crystal	functional	remark	valence band offset of the first layer with respect to the second layer [eV]
junction between GaSb and MgTe0.375S0.625, pseudomorphic on In0.432Ga0.568As(110)	ML-HSE06 with spin–orbit coupling	this method failed a lab check	2.00
junction between Ge0.59375Si0.40625 and ZnSe0.9375S0.0625, pseudomorphic on Ge(001)	ML-HSE06 with spin–orbit coupling	this method failed a lab check	1.19
InP/AlAs on GaAs(001)	ML-HSE06 with spin–orbit coupling	this method failed a lab check	0.25
In0.125Al0.875As0.5625Sb0.4375/InP on In0.75Al0.25As(001)	ML-HSE06 with spin–orbit coupling	this method failed a lab check	0.36
In0.3125Ga0.6875As0.6875P0.3125/In0.0625Al0.9375As on In0.0625Al0.9375As(001)	ML-HSE06 with spin–orbit coupling	this method failed a lab check	0.43
junction between Ga0.3125In0.6875As and Ga0.4375In0.5625As, pseudomorphic on AlSb(110)	ML-HSE06 with spin–orbit coupling	this method failed a lab check	-0.03
junction between In0.125Ga0.875As0.8125P0.1875 and AlAs, pseudomorphic on GaAs(110)	ML-HSE06 with spin–orbit coupling	this method failed a lab check	0.54
junction between In0.4375Al0.1875Ga0.375As0.625P0.375 and GaSb0.125As0.875, pseudomorphic on GaAs0.75P0.25(001)	ML-HSE06 with spin–orbit coupling	this method failed a lab check	-0.39
AlAs/In0.625Al0.3125Ga0.0625P on AlAs(001)	ML-HSE06 with spin–orbit coupling	this method failed a lab check	0.05
junction between GaSb and In0.4375Al0.5625As0.625P0.375, pseudomorphic on AlAs0.4375Sb0.5625(001)	ML-HSE06 with spin–orbit coupling	this method failed a lab check	1.10
CdS0.5625Se0.4375/In0.875Ga0.125As on InP(001)	ML-HSE06 with spin–orbit coupling	this method failed a lab check	-1.13
junction between In0.0625Al0.0625Ga0.875Sb and Al0.6875Ga0.3125As0.25Sb0.75, pseudomorphic on InAs(110)	ML-HSE06 with spin–orbit coupling	this method failed a lab check	0.43
junction between Ga0.4375In0.5625As and AlSb0.375As0.625, pseudomorphic on In0.125Al0.875P(110)	ML-HSE06 with spin–orbit coupling	this method failed a lab check	0.10
junction between In0.8125Ga0.1875As0.875Sb0.125 and Hg0.375Zn0.625Se0.625Te0.375, pseudomorphic on Al0.5625Ga0.4375Sb(001)	ML-HSE06 with spin–orbit coupling	this method failed a lab check	0.26
junction between In0.1875Al0.0625Ga0.75As and In0.5Al0.4375Ga0.0625P, pseudomorphic on GaAs0.875P0.125(001)	ML-HSE06 with spin–orbit coupling	this method failed a lab check	0.79
junction between Mg0.75Zn0.25S and Mg0.375Cd0.625S, pseudomorphic on InAs(001)	ML-HSE06 with spin–orbit coupling	this method failed a lab check	-0.17
junction between Al0.625Ga0.375As0.875Sb0.125 and Ga0.6875In0.3125As, pseudomorphic on InP(001)	ML-HSE06 with spin–orbit coupling	this method failed a lab check	-0.14
junction between In0.1875Ga0.8125As0.625Sb0.375 and In0.0625Ga0.9375As0.75P0.25, pseudomorphic on GaAs(110)	ML-HSE06 with spin–orbit coupling	this method failed a lab check	0.75
junction between Ga0.875Al0.125As and Al0.625In0.375As, pseudomorphic on InP(110)	ML-HSE06 with spin–orbit coupling	this method failed a lab check	0.35
AlAs0.375Sb0.625/GaAs0.375Sb0.625 on In0.25Al0.75Sb(001)	ML-HSE06 with spin–orbit coupling	this method failed a lab check	-0.47
junction between InAs and Al0.375In0.625As, pseudomorphic on Al0.625Ga0.375Sb(001)	ML-HSE06 with spin–orbit coupling	this method failed a lab check	0.05
junction between Ga0.625In0.375As and In0.9375Al0.0625As0.3125P0.6875, pseudomorphic on In0.25Al0.75As(001)	ML-HSE06 with spin–orbit coupling	this method failed a lab check	0.24
junction between Ga0.75In0.25As and GaP0.6875As0.3125, pseudomorphic on GaAs(001)	ML-HSE06 with spin–orbit coupling	this method failed a lab check	0.29
junction between Ga0.375Al0.625Sb and MgTe0.375Se0.625, pseudomorphic on GaAs(001)	ML-HSE06 with spin–orbit coupling	this method failed a lab check	1.74
ZnSe0.6875Te0.3125/Al0.1875Ga0.8125As0.8125P0.1875 on GaAs(001)	ML-HSE06 with spin–orbit coupling	this method failed a lab check	-0.19
CdSe/In0.375Al0.625As0.4375Sb0.5625 on InAs(001)	ML-HSE06 with spin–orbit coupling	this method failed a lab check	-1.03
junction between Ga0.8125In0.1875Sb and Ga0.3125Al0.6875Sb, pseudomorphic on InAs(001)	ML-HSE06 with spin–orbit coupling	this method failed a lab check	0.37
junction between InAs and Ga0.5625In0.4375As, pseudomorphic on AlSb(001)	ML-HSE06 with spin–orbit coupling	this method failed a lab check	-0.20
junction between GaAs0.5P0.25Sb0.25 and AlSb0.4375As0.5625, pseudomorphic on In0.375Al0.625As(001)	ML-HSE06 with spin–orbit coupling	this method failed a lab check	0.30
junction between AlSb0.25As0.75 and Zn0.3125Cd0.375Mg0.3125S0.6875Se0.3125, pseudomorphic on InP(001)	ML-HSE06 with spin–orbit coupling	this method failed a lab check	1.38
AlAs/In0.1875Al0.75Ga0.0625As0.5625P0.4375 on InP(001)	ML-HSE06 with spin–orbit coupling	this method failed a lab check	0.01
Al0.0625Ga0.9375As/Hg0.5Zn0.5S on Ge(110)	ML-HSE06 with spin–orbit coupling	this method failed a lab check	0.98